Surrogate-model predictions

compound  theory  remark  interfacial cleavage energy [J m-2]
ilmenite-type ZnTiO₃(0001)/Ca(111) interface  estimated r²SCAN+rVV10  this method failed a lab check: a work of adhesion's change between two substrates  2.2